Formula & Symmetry & System & Method & Remark & Result \\
\hline
Sr3InBi2N & Immm & - & ML-r2SCAN+rVV10 & - & predicted E$_{g}$ 0.00 eV \\
W$_{6}$O$_{7}$F$_{5}$ & Cm & - & ML-r2SCAN+U & - & bulk modulus B$_{0}$ 139 GPa \\
Dy (0001) [P6$_{3}$/mmc]/Nb$_{4}$AlC$_{3}$ (0001) [P6$_{3}$/mmc] interface & - & - & ML-r2SCAN+rVV10 & this method failed a lab check & work of separation per unit area 3.34 J/m^2 \\
ordered Sr$_{0.75}$Ca$_{0.25}$O$_{2}$ & P4/mmm & - & ML-DFT (r2SCAN) & - & high-frequency dielectric constant 3.17 \\
AgFe$_{3}$(CO$_{3}$)$_{4}$ & R32 & - & ML-r2SCAN+U & without LO-TO splitting & highest phonon wavenumber at q = 0 (without LO–TO splitting) 1506 cm⁻¹ \\
Ac(HF)(BF$_{4}$)$_{2}$F & P2$_{1}$/m & - & ML-DFT (r2SCAN) & - & bulk modulus B$_{0}$ 34.0 GPa \\
Pr$_{3}$Ta$_{2}$Cu$_{3}$Rh$_{3}$S$_{17}$ & Pc & neutral S vacancy, S-rich & ML-DFT (r2SCAN) & - & formation energy 0.73 eV \\
Sc$_{2}$Ge$_{3}$Mo$_{2}$N$_{10}$ & P6$_{3}$mc & antisite Mo on the N sublattice & ML-hybrid DFT (HSE06) & further charges may be stable & ε(0/1+) − E$_{v}$ 1.65 eV \\
a-HfLaScO$_{x}$ (Hf:La:Sc = 70:20:10) & - & - & ML-r2SCAN with HSE06's shift & a learned potential made the glass; this method failed a lab check & predicted optical band gap (Tauc) 5.50 eV \\
V-terminated V$_{2}$AlC (0001) with a Cu$_{3}$Au (111) overlayer & - & - & ML-r2SCAN+rVV10 & this method failed a lab check & interface separation energy 4.16 J/m^2 \\
Cs8Sc2O7 & P21/c & (010) surface & ML-DFT (r2SCAN) & - & valence band maximum below the vacuum level 2.13 eV \\
Tb (100) [Fm$\bar{3}$m] on a Li$_{3}$Sb (100) [Fm$\bar{3}$m] substrate & - & - & ML-r2SCAN+rVV10 with HSE06 band edges & this method failed a lab check; 4f levels left out & n-type Schottky barrier height 0.26 eV \\
(0001)-oriented ZrRhIrZn surface & P3m1 & - & ML-DFT (r2SCAN) & - & H adsorption energy (r2SCAN) -0.64 eV \\
CsNdW$_{2}$O$_{8}$ & C2/c & at 300 K & ML-DFT (r2SCAN) & - & phonon thermal conductivity of the isotopically pure crystal 2.70 W m-1 K-1 \\
ScSbSe$_{3}$ & P2$_{1}$/m & antisite Sb on the Se sublattice, in the growth that favours it most & ML-r2SCAN+rVV10 with HSE06 band edges & further charges may be stable & formation energy with the Fermi level at midgap 0.65 eV \\
KCAl & P4mm & - & ML-DFT (r2SCAN) & - & electronic dielectric permittivity ε$_{el}$ (r2SCAN meta-GGA) 5.74 \\